monoclinic Cu2CdGeTeSe3 in Cm, neutral vacancy on the copper sublattice, copper chemical potential at its upper limit | ML-r2SCAN+rVV10 | formation energy: 0.14 eV
orthorhombic Ca5Ga2As6 in Pbam, substitutional carbon impurity at the arsenic site | ML-HSE (remark: further charges may be stable) | transition level above valence band (0/-1): 0.20 eV
Sc3CoP2 in Pnma, (101) surface | ML-r²SCAN | work function: 3.11 eV
triclinic CaZr(PO4)2 in P-1, substitutional niobium impurity at the zirconium site | ML-HSE (remark: further charges may be stable) | transition level above valence band (0/-1): 4.58 eV
hexagonal Cs7O in P-6m2, oxygen hopping between interstitial positions, path: the easiest | ML-r2SCAN on a learned potential's paths | migration barrier: 0.67 eV
rhombohedral RaHfF6 in R-3m | ML-r²SCAN | bulk modulus: 53 GPa
Rb2WS4 in C2/m, neutral Rb vacancy, Rb-rich | ML-r2SCAN+rVV10 | formation energy: 4.39 eV
tetragonal PH3C4N4 in P-4m2, temperature: 300 | ML-r²SCAN | mean lattice thermal conductivity with one isotope of each element at 300 K by the Boltzmann equation in r2SCAN: 10.7 W/(m K)
Li5Zn7C7I2N15 in R-3 | ML-r²SCAN (remark: without LO-TO splitting) | highest zone-center phonon: 2175 cm⁻¹
monoclinic Sr3(ScO3)(PO4) in Cm | ML-r²SCAN | mean linear thermal expansion at 300 K: 10.2 ppm/K
bilayer LiAlCl4 | ML-r2SCAN+rVV10 (remark: this method failed a lab check) | work of separation: 0.156 J/m²
orthorhombic Zr2NbPdP4 in Pmn2_1 | ML-r²SCAN | shear modulus: 66 GPa
Pm-3m ScRh3(100) on C2/m BiSe2(100) | ML-r2SCAN+rVV10 with HSE06 band edges (remark: this method failed a lab check) | electron barrier: 0.46 eV
Te14H14Ta2O3 in P-1 | ML-r2SCAN+rVV10 | hole mass: 1.41 m_e
orthorhombic MgZr5Co6 in Immm | ML-r²SCAN | plasma frequency: 3.22 eV
Ge17Te48Se35 glass | ML-r²SCAN (remark: a learned potential made the glass) | static dielectric constant: 17.9
Hf2Ga3 on GaP(001) | ML-r2SCAN with HSE06 band edges (remark: this method failed a lab check) | electron barrier: 1.06 eV
trigonal Th16Se7SN16 in P-3m1 | ML-r²SCAN | electronic permittivity: 7.36
CdBeSe2 in Pna21, (100) surface, from the bulk band edges | ML-r²SCAN | ionization energy: 6.03 eV
interface of InP with AlAsSb (Sb content 93.75%), pseudomorphic on In0.25Al0.125Ga0.625As(110) | ML-HSE06 + SOC (remark: this method failed a lab check) | hole barrier from the first layer into the second: -0.92 eV
(1 1 2)-oriented tetragonal TcAlSi surface in P4/nmm, from the bulk band edges | ML-HSE | ionization energy: 4.67 eV
cubic ThOs4P12 in Im-3, vacancy on the thorium sublattice | ML-HSE (remark: further charges may be stable) | transition level above valence band (+1/0): 0.01 eV
(1 1 0)-oriented cubic Ga8Co8Se3O21 surface in Pm-3n, from the bulk band edges | ML-HSE | ionization energy: 6.94 eV
ML PbI2 contacted by ZrC(100) | ML-r2SCAN+rVV10 with HSE06 band edges (remark: this method failed a lab check) | electron barrier: -0.33 eV
orthorhombic CaCrC2 in Amm2 | ML-r²SCAN | bulk modulus: 108 GPa
triclinic Sc4IrPdPt in P-1 | ML-r²SCAN | plasma frequency: 3.56 eV
orthorhombic MgNiTiO(PO4)2 in Cmcm | ML-HSE | electronic permittivity: 3.21
(SiO2)0.658(La2O3)0.255(Ta2O5)0.087 glass | ML-r2SCAN with HSE06's shift (remark: a learned potential made the glass; this method failed a lab check) | estimated Tauc gap: 5.68 eV
monoclinic Cs2Ba2CaAg2S5 in Cc | ML-r2SCAN+rVV10 | electron effective mass: 0.50 electron masses
MgB2SnP4 in Pc | ML-r²SCAN | formation energy: -0.24 eV per atom
orthorhombic TlBi2In3S9 in Pna2_1 | ML-r2SCAN+D4 | shear modulus: 17.3 GPa
Gd5O4(TeO3)2Br3 in C2/m | ML-r2SCAN and HSE06 | static dielectric constant: 17.9